* a-Si0.47La0.3Zr0.17Al0.06O1.82: ML-r²SCAN+rVV10 (remark: a learned potential made the glass) formation energy -3.4 eV/atom
* a-SiAlOxNy (Si:Al = 71:29, O:N = 62:38): ML-r²SCAN+rVV10 (remark: a learned potential made the glass) formation energy -2.2 eV/atom
* amorphous B31Al28Si23K18 oxide: ML-r²SCAN+rVV10 (remark: a learned potential made the glass) formation energy -2.8 eV/atom
* amorphous Se53P32Ni10W5 oxide: ML-r²SCAN+rVV10 (remark: a learned potential made the glass) formation energy -1.6 eV/atom
* a-As20Ge29Sb18Te33: ML-r²SCAN+rVV10 (remark: a learned potential made the glass) formation energy 0.1 eV/atom
* a-S31Sb42Se27: ML-r²SCAN+rVV10 (remark: a learned potential made the glass) formation energy -0.2 eV/atom
* a-C8Ca47H45 (2.618 g/cm3): ML-r²SCAN+rVV10 (remark: a learned potential made the glass) formation energy -0.4 eV/atom
* a-Zr0.37Ba0.27La0.19Lu0.17O1.55: ML-r²SCAN+rVV10 (remark: a learned potential made the glass) formation energy -3.6 eV/atom
* amorphous La80Zr20 oxynitride with 42% N: ML-r²SCAN+rVV10 (remark: a learned potential made the glass) formation energy -2.7 eV/atom
* amorphous Sn66Ga26Zr8 oxide: ML-r²SCAN+rVV10 (remark: a learned potential made the glass) formation energy -1.9 eV/atom
* a-Ge12P62Te26: ML-r²SCAN+rVV10 (remark: a learned potential made the glass) formation energy 0.1 eV/atom
* a-La0.6Bi0.27Lu0.13O1.5: ML-r²SCAN+rVV10 (remark: a learned potential made the glass) formation energy -3.0 eV/atom
* amorphous Te54Ta28Hf18 oxide: ML-r²SCAN+rVV10 (remark: a learned potential made the glass) formation energy -2.1 eV/atom
* a-As23Ge38Se39: ML-r²SCAN+rVV10 (remark: a learned potential made the glass) formation energy -0.1 eV/atom
* amorphous Al55Mg26Hf19 oxynitride with 16% N: ML-r²SCAN+rVV10 (remark: a learned potential made the glass) formation energy -2.9 eV/atom
* amorphous Zr71Ba29 oxynitride with 50% N: ML-r²SCAN+rVV10 (remark: a learned potential made the glass) formation energy -2.5 eV/atom
* a-SiBaAlOxNy (Si:Ba:Al = 56:38:6, O:N = 35:65): ML-r²SCAN+rVV10 (remark: a learned potential made the glass) formation energy -1.9 eV/atom
* a-SiAlBaOxNy (Si:Al:Ba = 53:43:4, O:N = 54:46): ML-r²SCAN+rVV10 (remark: a learned potential made the glass) formation energy -2.2 eV/atom
* amorphous Hf87Al13 oxynitride with 13% N: ML-r²SCAN+rVV10 (remark: a learned potential made the glass) formation energy -3.4 eV/atom
* amorphous B90Ge10 oxide: ML-r²SCAN+rVV10 (remark: a learned potential made the glass) formation energy -2.5 eV/atom
* a-Ga0.91Zr0.09O1.545: ML-r²SCAN+rVV10 (remark: a learned potential made the glass) formation energy -2.2 eV/atom
* a-B16Fe40Si39Ta5: ML-r2SCAN (remark: a learned potential made the glass) formation energy 0.0 eV/atom
* amorphous B27Co70Nb3 alloy: ML-r2SCAN (remark: a learned potential made the glass) formation energy 0.0 eV/atom
* a-SiTaLaOxNy (Si:Ta:La = 88:9:3, O:N = 39:61): ML-r²SCAN+rVV10 (remark: a learned potential made the glass) formation energy -1.8 eV/atom
* a-Ta0.69Ti0.21Sc0.1O2.295: ML-r²SCAN+rVV10 (remark: a learned potential made the glass) formation energy -3.1 eV/atom
* a-B0.39K0.25Si0.24Al0.12O1.37: ML-r²SCAN+rVV10 (remark: a learned potential made the glass) formation energy -2.7 eV/atom
* a-Si–B–H (35 at.% Si, 56 at.% B and 9 at.% H, 2.452 g/cm3): ML-r²SCAN+rVV10 (remark: a learned potential made the glass) formation energy 0.3 eV/atom
* a-SiYOxNy (Si:Y = 79:21, O:N = 26:74): ML-r²SCAN+rVV10 (remark: a learned potential made the glass) formation energy -1.7 eV/atom
* amorphous Te67Hf33 oxide: ML-r²SCAN+rVV10 (remark: a learned potential made the glass) formation energy -1.9 eV/atom
* a-SiWOxNy (Si:W = 91:9, O:N = 9:91): ML-r²SCAN+rVV10 (remark: a learned potential made the glass) formation energy -1.2 eV/atom
* a-In19Se45Ti36: ML-r²SCAN+rVV10 (remark: a learned potential made the glass) formation energy -0.8 eV/atom
* amorphous Sb46Lu9Te42Se3: ML-r²SCAN+rVV10 (remark: a learned potential made the glass) formation energy -0.2 eV/atom